Output of a DFT surrogate for possibly hypothetical materials (not simulated directly).

[ML-r2SCAN+rVV10] Fd-3m YPt2(111) on R-3 ZnPtF6(01-12) (remark: this method failed a lab check): work of separation = 4.8 J m⁻²
[ML-r2SCAN meta-GGA] HfAuSi in C2/m, (201) surface: electron work function = 4.4 eV
[ML-r2SCAN meta-GGA] SbTa on amorphous ZrO2 with 7 O/nm² between them (remark: a learned potential made the glass): work of separation with slabs frozen at the interface geometry = 2.2 J m⁻²
[ML-r2SCAN+rVV10] KSb2S4 in P-1: isotropic average of the lattice thermal conductivity tensor at 300 K without isotopic disorder (phonon Boltzmann equation, r2SCAN meta-GGA) = 0.9 W/m·K
[ML-r2SCAN meta-GGA] crystalline V3Ag gate electrode on Al2O3 (remark: a learned potential made the glass; this method failed a lab check): eWF = 3.9 eV
[ML-GW (G0W0 from r2SCAN)] Zn3Al3N5 in P2/m: predicted bandgap energy = 2.5 eV
[ML-r2SCAN+rVV10 with HSE06 band edges] Cd2TeS in I-42d, point defect Te_Cd (remark: further charges may be stable): E(0/+1) - E_VBM = 0.7 eV
[ML-r2SCAN+rVV10] melt-quenched amorphous GeO2–Ta2O5–TeO2–P2O5 (81.4 mol% GeO2, 10.7 mol% Ta2O5, 5.6 mol% TeO2, 2.3 mol% P2O5) (remark: a learned potential made the glass): material density = 4.6 g/cm3
[ML-r2SCAN meta-GGA] tin in I41/amd, dilute Ga dopant: enthalpy of dissolution of the solute from its elemental form = 0.3 eV
[ML-r2SCAN meta-GGA] Zr16Co4Sc17 in P-3m1: formation energy per atom = 0.0 eV/atom
[ML-r2SCAN+rVV10] Zn3Be3Se4S2 in I-42d: effective hole mass = 0.7 m0
[ML-r2SCAN+rVV10] CsAlGe2Pd4 in P4/mmm: predicted bandgap energy = 0.0 eV